Estimates only: a machine-learned model predicted what each named method would give, and no value below is a calculation or measurement. Some random noise has been added.

Going by estimated r2SCAN, the relaxed film-substrate work of separation for a film of W(110) on LaPO4(010) (monazite structure) with B at 2/3 monolayer coverage at the interface (remark: not checked against measurements) should be 0.3 J/m².
With the estimated r2SCAN functional, the interface segregation energy for a single F interstitial at the interface that Ge(001) forms with Gd3Si5 (AlB2 type with ordered vacancies) (remark: an idealized interface) works out to -3.0 eV.
Next is the defect in Ge made by adding the Pd interstitial to the vacancy-centred MgV cluster, where estimated HSE06 puts the neutral-interstitial binding energy at 2.4 eV.
Property: trapping energy (energy released when the neutral cluster binds one more neutral interstitial); system: a vacancy decorated with one Se on adjacent substitutional sites in silicon with an interstitial Ta atom attached; estimated HSE06 value: about 3.1 eV.
Property: segregation energy (energy change on moving the dopant from inside the semiconductor to its most stable interface site); system: an interstitial C atom at the interface between PdGe (MnP type) and Si(001) (remark: an idealized interface); estimated r2SCAN value: -1.34 eV.
Entry for Li at an interstitial site as a nearest neighbour of substitutional F on the Ge site in SiGe, ordered as zinc blende (the real alloy is random): estimated HSE06 binding energy (energy released when two neutral defects form a neutral pair) = 2.0 eV.
The short answer is that the estimated r2SCAN best-site segregation energy for a single B interstitial at the boundary between Si(001) and a film of YB2 (remark: an idealized interface) is about -3.8 eV.
Method: estimated r2SCAN+rVV10; property: relaxed separation energy per unit area; structure: a film of Ru(0001) on LiAlO2(100) (γ-LiAlO2 structure) with B at a dose of 9.4e14 cm^-2 at the interface (remark: this method failed a lab check: a work of adhesion's change between two substrates); value: about 1.02 J/m2.
In the case of the Au interstitial at an interface site in the BaSi/Si(001) stack (remark: an idealized interface), the bulk-to-interface transfer energy (dopant energy at the best interface site minus that in the semiconductor) from estimated r2SCAN is about -2.89 eV.
The predicted pair binding energy (neutral charge states, negative if unbound) for one Hf atom in an interstitial position directly beside a single Br atom replacing Ge in SiGe, ordered as zinc blende (the real alloy is random), using estimated HSE06, is 2.8 eV.
For the attachment energy (one extra neutral interstitial joining a neutral cluster, positive if bound) for silicon containing one Ni atom in an interstitial position attached to the vacancy-centred SnV cluster, the estimated HSE06 value is about 2.7 eV.
This section concerns one N atom in place of a host Si atom at the interface of amorphous Al0.6Ti0.4O1.7 on Si(001) (remark: an idealized interface; a learned potential made the glass), whose segregation energy (dopant energy at the best interface site minus that inside the semiconductor) in estimated r2SCAN is about -1.7 eV.
For Li at a site normally held by Zr paired with the Ru interstitial at nearest-neighbour distance in ZrO2, the pairing energy (isolated neutral defects minus neutral pair, positive if bound) at the estimated HSE06 level of theory is 6.0 eV.
Estimated r2SCAN puts the relaxed separation work for Tl(0001) bonded to rock salt-type ZrC(001) with C at 9.9 atoms per nm² in between (remark: not checked against measurements) at 0.3 J/m².
The binding energy that estimated HSE06 assigns to a pair of adjacent defects in Sc2O3 (Ia-3) comprising one Bi atom in place of a host Sc atom and interstitial Cu (remark: all defects neutral) is about 1.07 eV.
Density functional theory with estimated r2SCAN puts the work of separation for Au(001) deposited over Cl at 7.4 atoms per nm² on scheelite-type CaMoO4(001) (remark: not checked against measurements) at 0.01 J/m2.
